These notes report only estimates from a machine-learned model of what the named methods would give, not calculations or measurements. Some random noise has been added.

In this work, the defect binding energy (pair and separate parts all uncharged, positive means bound) for a complex of a single Au interstitial and Fe at an interstitial site at nearest-neighbour separation in SiGe (F-43m) at the ML-estimated HSE06 level is 0.76 eV.
The ML-estimated HSE06 functional places the neutral-pair binding energy (positive when the pair is more stable than its separate neutral parts) for Na at a site normally held by Si as a nearest neighbour of B at an interstitial site in silicon at 4.71 eV.
Density functional theory with ML-estimated HSE06 puts the cumulative binding energy for a dopant-vacancy complex of composition Ga2NV in germanium (remark: all defects neutral) at 2.5 eV.
With ML-estimated HSE06, the pair dissociation energy (energy needed to split the neutral pair into isolated neutral defects) for Ge (Fd-3m) containing Fe at an interstitial site and the N_Ge substitutional defect as nearest neighbours is 2.8 eV.
System: vanadium on the Ge sublattice directly beside the vanadium-on-Ge substitution in germanium; functional: ML-estimated HSE06; binding energy (separated minus paired, all defects neutral): 1.7 eV.
The short answer is that the ML-estimated HSE06 neutral-interstitial binding energy for the Ag_i defect held at a vacancy with four As on neighbouring lattice sites in germanium is 3.0 eV.
The binding energy (cost of moving the two defects far apart, all species neutral) obtained with ML-estimated HSE06 for a defect pair in SiGe, ordered as zinc blende (the real alloy is random) with the Sc_i defect next to a single Fe atom replacing Si is about 2.46 eV.
Evaluating the binding energy (cost of moving the two defects far apart, all species neutral) for a defect pair in Si with a single Ni atom replacing Si next to one vanadium atom in an interstitial position with ML-estimated HSE06 gives 2.2 eV.
For a pair of adjacent defects in SiGe, ordered as zinc blende (the real alloy is random) comprising the Sc interstitial and a single N interstitial (remark: all defects neutral), ML-estimated HSE06 gives the defect-defect binding energy as 2.61 eV.
With ML-estimated HSE06, the binding energy (neutral pair relative to its separate neutral parts, positive if bound) for the nearest-neighbour configuration of a single N interstitial and an extra Ta atom between lattice sites in silicon is 2.2 eV.
